Machine-learning estimates, not calculations

estimated HSE06 run on monoclinic HfO2 (space group P2_1/c), Ca_Hf–Co_i center (remark: shallow levels aren't counted) finished: transition level ε(−2/−3) measured from the VBM = 5.48 eV
ML-HSE06 run on 4H-SiC, Be_Si–Mo_C center finished: binding energy of the complex ((Be_Si-Mo_C)′ formed from Be_Si′′ + Mo_C^•, > 0 is attractive) = 2.61 eV